Surrogate-model predictions

crystal, theory, remark, interfacial work of separation [J/m^2]
Pd3Sn (111)/YNi2 (111) interface, surrogate r2SCAN+rVV10, -, 3.22
Ru (0001) on an AlF3 (11−20) substrate, surrogate r2SCAN+rVV10, this method failed a lab check: a work of adhesion's change between two substrates, 0.36
RuO2 (101)/Sr (10-10) interface, surrogate r2SCAN+rVV10, -, 3.09
BiF3 (010)/ScN (100) interface, surrogate r2SCAN+rVV10, -, 0.79
Sn (100)/SiC (110) [F-43m] interface, surrogate r2SCAN+rVV10, this method failed a lab check: work of separation, 1.76
P63/mmc Pt2Si3(0001) on R-3 CrCl3(0001), surrogate r2SCAN+rVV10, this method failed a lab check: work of separation, 0.34
Ni3Sn4 (100)/AcOBr (001) interface, surrogate r2SCAN+rVV10, this method failed a lab check: work of separation, 0.44
Fm-3m NiSi2(111) on P41212 TeO2(110), surrogate r2SCAN+rVV10, this method failed a lab check: work of separation, 1.56
Ag (100)/BaPd (111) interface, surrogate r2SCAN+rVV10, -, 1.5
Ni3S2 (21-31)/KYS2 (10-14) interface, surrogate r2SCAN+rVV10, this method failed a lab check: work of separation, 0.81
ZrPtGe (001)/Co2MnGe (111) interface, surrogate r2SCAN+rVV10, -, 4.6
Fm-3m Co2MnSi(111) on P4/mmm FePt(001), surrogate r2SCAN+rVV10, -, 4.81